## La$_2$MoO$_6$ (I4$_1$/acd), Cl on the O site (Cl$_{O}$), under the most favorable growth conditions for the defect
ML-r2SCAN with HSE06 band edges results
remark: further charges may be stable
formation energy ΔE$_f$ with the Fermi level at the center of the bandgap: 1.08 eV

## Ba$_2$Mg$_3$F$_{10}$ (C2/m), La on the Ba site (La$_{Ba}$), under the most favorable growth conditions for the defect
ML-r2SCAN with HSE06 band edges results
remark: further charges may be stable
formation energy ΔE$_f$ with the Fermi level at the center of the bandgap: -2.09 eV

## K$_2$Te$_5$ (C2/m), H interstitial defect (H$_{i}$)
an ML model of the study of a defect (r2SCAN, against HSE06's band edges) results
remark: further charges may be stable
ΔH$_f$ of the defect at E$_F$ = E$_{VBM}$ + E$_g$/2 in its most favorable growth limit: 1.48 eV

## RuGa$_2$ (Fddd), Sn on the Ga site (Sn$_{Ga}$), under the most favorable growth conditions for the defect
ML-r2SCAN with HSE06 band edges results
remark: further charges may be stable
formation energy ΔE$_f$ with the Fermi level at the center of the bandgap: 0.96 eV